Surrogate-model predictions

Within estimated r2SCAN+rVV10, a LaRh₂(100)/cubic CdS(100) stack (remark: this method failed a lab check: work of separation) is found to have an interfacial work of separation of 1.96 J/m². Within estimated r2SCAN+rVV10, an Au(111)/Zr₅Te₄(110) stack is found to have an interfacial work of separation of 1.5 J/m². Within estimated r2SCAN+rVV10, the Hf(0001)/C-terminated antiperovskite-structured Ti₃AlC(001) interface (remark: this method has passed no lab check, and failed one on pairs that react) is found to have an interfacial work of separation of 3.73 J/m². Within estimated r2SCAN+rVV10, a TiRu(100)/ThRh₃(111) stack is found to have an interfacial work of separation of 4.29 J/m². a GaPO₄(0001)/Y₆WO₁₂(10-11) stack was studied in estimated r2SCAN+rVV10, where its interfacial work of separation equals 2.72 J/m². Fm-3m Au(111) on C2/c BiVO4(11-1) was studied in estimated r2SCAN+rVV10 (remark: this method failed a lab check: work of separation), where its interfacial work of separation equals 0.61 J/m². a RuAl(100)/Cu₃TaTe₄(100) stack was studied in estimated r2SCAN+rVV10 (remark: this method failed a lab check: work of separation), where its interfacial work of separation equals 2.79 J/m². Within estimated r2SCAN+rVV10, R32 Ni3Se2(01-12) on P4/nmm BaHfN2(001) (remark: this method failed a lab check: work of separation) is found to have an interfacial work of separation of 0.67 J/m². Within estimated r2SCAN+rVV10, a Mg(10-11)/FeCo(110) stack is found to have an interfacial work of separation of 2.73 J/m². a NbGe₂(0001)/hexagonal Co(0001) stack was studied in estimated r2SCAN+rVV10, where its interfacial work of separation equals 3.76 J/m². a Cu₃Al(001)/BeS(110) stack was studied in estimated r2SCAN+rVV10 (remark: this method failed a lab check: work of separation), where its interfacial work of separation equals 0.74 J/m². a LaGa₂(0001)/Tm(0001) stack was studied in estimated r2SCAN+rVV10, where its interfacial work of separation equals 2.95 J/m². a Hf₂Ge(211)/HfSiO₄(101) stack was studied in estimated r2SCAN+rVV10 (remark: this method failed a lab check: work of separation), where its interfacial work of separation equals 1.74 J/m². a WC(10-10)/Sb₂Se₃(100) stack was studied in estimated r2SCAN+rVV10 (remark: this method failed a lab check: work of separation), where its interfacial work of separation equals 0.91 J/m². Within estimated r2SCAN+rVV10, a BaS₃(001)/RuIn₃(001) stack is found to have an interfacial work of separation of 1.26 J/m². a Fe₃C(010)/Sr₂ZnN₂(110) stack was studied in estimated r2SCAN+rVV10 (remark: this method failed a lab check: work of separation), where its interfacial work of separation equals 2.4 J/m². the Na(110)/C40-structured NbSi₂(0001) interface was studied in estimated r2SCAN+rVV10 (remark: this method has passed no lab check, and failed one on pairs that react), where its interfacial work of separation equals 1.2 J/m². Within estimated r2SCAN+rVV10, Zn(0001) on TaC(110) (rock salt structure) (remark: this method has passed no lab check, and failed one on pairs that react) is found to have an interfacial work of separation of 2.82 J/m². Im-3m Ta(100) on Fd-3m C(100) was studied in estimated r2SCAN+rVV10 (remark: this method failed a lab check: work of separation), where its interfacial work of separation equals 6.14 J/m². a Pb(111)/TiB₂(0001) stack was studied in estimated r2SCAN+rVV10, where its interfacial work of separation equals 2.93 J/m². Fdd2 Sr3As4(110) on Fm-3m CrN(100) was studied in estimated r2SCAN+rVV10, where its interfacial work of separation equals 1.04 J/m². Within estimated r2SCAN+rVV10, F-43m CdS(100) on I-42m Cu2HgSiTe4(001) is found to have an interfacial work of separation of 1.06 J/m². a LiPb(10-11)/TbMg(100) stack was studied in estimated r2SCAN+rVV10, where its interfacial work of separation equals 2.03 J/m². a NdPt₂(110)/Zr₃Si(110) stack was studied in estimated r2SCAN+rVV10, where its interfacial work of separation equals 3.99 J/m².